{"formula": "amorphous Ge₃₁.₃Y₃.₁O₆₂.₃N₃.₃", "xc": "ML-r2SCAN+rVV10", "remark": "a learned potential made the glass", "energy of formation ΔE_f [eV per atom]": -1.80}
{"formula": "amorphous Pb-Ti-O (cation ratio Pb:Ti = 54:46)", "xc": "ML-r2SCAN+rVV10", "remark": "a learned potential made the glass", "energy of formation ΔE_f [eV per atom]": -2.42}